Surrogate-model predictions

According to surrogate HSE, the Cl(S)–Ga(Zn) complex in zinc-blende ZnS (F4̄3m) has a binding energy (positive if they attract) (between neutral defects) of 1.4 eV. According to surrogate HSE, P on O's site next to interstitial F in monoclinic HfO2 (P21/c) has a binding energy (positive if they attract) (P_O(+3) + F_i(-1) → P_O–F_i(+2)) of 2.35 eV. According to ML-r²SCAN, migration of the B interstitial in diamond-cubic silicon (charge state 0) has a migration barrier of 0.78 eV. At the ML-predicted HSE level, the Ge(Hf)–Se(O) complex in ordered Hf₀.₅Zr₀.₅O₂ (Pc) (ordered alloy) shows a binding energy (positive if they attract) (Ge_Hf(0) + Se_O(+2) → Ge_Hf–Se_O(+2)) of 1.38 eV. According to surrogate HSE, the F(O)–Crᵢ complex in monoclinic zirconium dioxide (P2₁/c) has a binding energy (positive if they attract) (Fermi level at mid-gap) of -0.28 eV. At the estimated HSE level, La on Al's site next to Li on Al's site in wurtzite AlN (P63mc) shows a binding energy (positive if they attract) (between neutral defects) of 0.86 eV. According to ML-HSE, the Ru(C)–Fᵢ complex in β-silicon carbide has a binding energy (positive if they attract) (Ru_C(+2) + F_i(+1) → Ru_C–F_i(+3)) of 1.92 eV. According to ML-predicted HSE, Fe on Al's site next to W on Al's site in alpha-Al2O3 (R-3c) has a binding energy (positive if they attract) (Fe_Al(-1) + W_Al(+1) → Fe_Al–W_Al(0)) of 0.86 eV. At the surrogate HSE level, the Ge(Si)–Liᵢ complex in α-quartz silicon dioxide shows a binding energy (positive if they attract) (Fermi level at mid-gap) of 0.02 eV. According to ML-estimated HSE, Cd on Zn's site next to interstitial F in wurtzite ZnO (P63mc) has a binding energy (positive if they attract) (Cd_Zn(+1) + F_i(0) → Cd_Zn–F_i(+1)) of 0.35 eV. At the ML-predicted HSE level, a N-site vacancy next to interstitial vanadium in wurtzite gallium(III) nitride (P6₃mc) shows a binding energy (positive if they attract) (v_N(+1) + vanadium_i(+2) → v_N–vanadium_i(+3)) of 0.04 eV. At the surrogate r²SCAN level, migration of the B interstitial in β-gallium(III) oxide (charge state -1) shows a migration barrier of 1.63 eV.